Surrogate-model predictions

Task: estimate the ML-estimated DFT-HSE06 result for carbon on the yttrium site neighboring hafnium on the yttrium site in cubic Y2O3 (remark: shallow levels aren't counted).
Answer: E(3-/4-) - E_VBM 5.25 eV

Task: estimate the surrogate DFT-HSE06 result for indium on the zirconium site neighboring tantalum on the zirconium site in monoclinic ZrO2 (remark: shallow levels aren't counted).
Answer: E(0/-) - E_VBM 4.79 eV

Q: What does surrogate DFT-HSE06 give for a chromium interstitial defect neighboring a nickel interstitial defect in HfO2 (Pca2_1) (remark: shallow levels aren't counted)?
A: The E(5+/4+) - E_VBM is 1.6 eV.

Task: estimate the surrogate DFT-HSE06 result for tin on the gallium site neighboring the gallium self-interstitial in beta-Ga2O3 (C2/m) (remark: shallow levels aren't counted).
Answer: E(4+/2+) - E_VBM 3.1 eV

Task: estimate the surrogate DFT-HSE06 result for a beryllium interstitial defect neighboring an oxygen interstitial defect in diamond cubic Si (Fd-3m) (remark: shallow levels aren't counted).
Answer: E(2+/0) - E_VBM 0.46 eV

Q: What does ML-predicted DFT-HSE06 give for germanium on the aluminum site neighboring a copper interstitial defect in alpha-Al2O3 (remark: shallow levels aren't counted)?
A: The E(3+/2+) - E_VBM is 2.16 eV.

Task: estimate the estimated DFT-HSE06 result for oxygen on the nitrogen site neighboring a chlorine interstitial defect in wurtzite GaN (P6_3mc) (remark: shallow levels aren't counted).
Answer: E(2+/+) - E_VBM 1.6 eV

Q: What does estimated DFT-HSE06 give for lithium on the hafnium site neighboring sodium on the zirconium site in ordered Hf0.5Zr0.5O2 (Pc) (alloy in an ordered configuration) (remark: shallow levels aren't counted)?
A: The E(-/2-) - E_VBM is 1.36 eV.

Task: estimate the ML-predicted DFT-HSE06 result for carbon on the silicon site neighboring a chromium interstitial defect in 4H-SiC (remark: shallow levels aren't counted).
Answer: E(+/0) - E_VBM 2.34 eV

Task: estimate the surrogate DFT-HSE06 result for magnesium on the boron site neighboring selenium on the nitrogen site in h-BN (P6_3/mmc) (remark: shallow levels aren't counted).
Answer: E(+/0) - E_VBM 1.37 eV

Task: estimate the ML-DFT-HSE06 result for Al on Mo's site next to Be on Mo's site in 2H-MoS2 (P63/mmc) (remark: shallow levels aren't counted).
Answer: E(0/-) - E_VBM 0.02 eV

Task: estimate the surrogate DFT-HSE06 result for manganese on the zinc site neighboring the indium vacancy in InGaZnO4 (P2/m) (alloy in an ordered configuration) (remark: shallow levels aren't counted).
Answer: E(-/2-) - E_VBM 1.5 eV

Q: What does ML-estimated DFT-HSE06 give for tantalum on the titanium site neighboring a manganese interstitial defect in anatase (TiO2) (remark: shallow levels aren't counted)?
A: The E(6+/5+) - E_VBM is 1.18 eV.

Q: What does surrogate DFT-HSE06 give for iodine on the oxygen site neighboring the nitrogen vacancy in sinoite (Si2N2O) (remark: shallow levels aren't counted)?
A: The E(2+/+) - E_VBM is 2.12 eV.

Q: What does surrogate DFT-HSE06 give for boron on the germanium site neighboring cobalt on the germanium site in zinc-blende Si0.5Ge0.5 (F-43m) (alloy in an ordered configuration) (remark: shallow levels aren't counted)?
A: The E(-/2-) - E_VBM is 1 eV.

Task: estimate the ML-estimated DFT-HSE06 result for N on F's site next to Sb on Ca's site in CaF2 (Fm-3m) (remark: shallow levels aren't counted).
Answer: E(4+/3+) - E_VBM 1.24 eV